Surrogate-model predictions

According to estimated HSE06, the Sr_Hf-Feᵢ complex in monoclinic HfO₂ has a binding energy of the complex for Sr_Hf⁻² + Feᵢ⁺¹ → (Sr_Hf–Feᵢ)⁻¹ (positive means attraction) of 0.85 eV.
According to estimated HSE06, Cu on C's site next to Ga on C's site in 4H-SiC [P63mc] has a binding energy of the complex for Cu_C⁻¹ + Ga_C⁻¹ → (Cu_C–Ga_C)⁻² (positive means attraction) of 0.32 eV.